These calculated values have been blurred a little, so none is exact

approximate HSE06 run on monoclinic ZrO2 (space group P21/c), V_Zr vacancy next to a H_i interstitial (remark: the host may rearrange around v_Zr–H_i(0); the host may rearrange around v_Zr(-1); v_Zr can rearrange into a lower defect) finished: charge-conserving binding energy for v_Zr(-1) + H_i(+1) → v_Zr–H_i(0) = 1.39 eV
approximate HSE06 run on HfZrO4 (space group Pc), Si in place of one Hf atom beside C in place of one O atom, an ordered alloy finished: binding energy (positive if they attract) (C_O(+2) + Si_Hf(0) → C_O–Si_Hf(+2)) = 3.12 eV